Note: every value here is a machine-learned estimate of the named method's result; none was calculated or measured. Some random noise has been added.

The bulk-to-interface transfer energy (dopant energy at the best interface site minus that in the semiconductor) obtained with ML-predicted r2SCAN meta-GGA for Mg at a site normally held by Ge at the plane of contact between Nb₃Au₂ (relaxed from COD 1510447) and Ge(001) (remark: an idealized interface) is about -1.71 eV.
For a dopant-vacancy complex of composition Al3GaV in elemental silicon-I (remark: all defects neutral), we find the ML-predicted HSE06 hybrid DFT total binding energy to be about 5.1 eV.
This section concerns an interstitial Mn atom at the junction of TaB (relaxed from COD 2310099) and Si(110) (remark: an idealized interface), whose interface segregation energy (referenced to the dopant inside the semiconductor, negative if the best interface site attracts it) in ML-predicted r2SCAN meta-GGA is about -1.7 eV.
For Te substituting for Si at the interface between Sc₀.₉Hf₀.₁O₁.₅₅ and Si(001) (remark: an idealized interface; a learned potential made the glass), the ML-predicted r2SCAN meta-GGA interfacial dopant segregation energy is about -0.73 eV.
The segregation energy (best interface site versus semiconductor bulk, negative values favour pile-up) for Se substituting for Si at an interface site in the Nb₂O₅/Si(001) stack (remark: an idealized interface; a learned potential made the glass), according to ML-predicted r2SCAN meta-GGA, is about -2.01 eV.
The ML-predicted r2SCAN+rVV10 result for the work of adhesion (energy per area to part the interface into relaxed surfaces, leaving the impurity where the energy is lower) of the Re(0001)/MoSi₂(001) stack with S at a dose of 1.3e15 cm^-2 between the layers (remark: this method has passed no lab check, and failed one on pairs that react) is 1.10 J/m^2.
In ML-predicted HSE06 hybrid DFT, the attachment energy (one extra neutral interstitial joining a neutral cluster, positive if bound) associated with an interstitial Zn atom held at a dopant-vacancy complex of composition SiV in Ge is 5.15 eV.
Using ML-predicted HSE06 hybrid DFT, we find that the pairing energy (energy cost of separating the pair) for neutral pair from neutral constituents for Cu on Hf's site next to interstitial Al in HfZrO4 (Pc, an ordered alloy) is 6.7 eV.
Method: ML-predicted r2SCAN meta-GGA; property: segregation energy (dopant energy at the best interface site minus that inside the semiconductor); structure: Ir on Si(001) with Be at a site normally held by Si at the interface (remark: an idealized interface); value: -1.9 eV.
ML-predicted HSE06 hybrid DFT predicts the trap binding energy (last interstitial only, all species neutral, positive if trapped) for the Mg3V cluster in Ge with interstitial B attached to be about 2.8 eV.
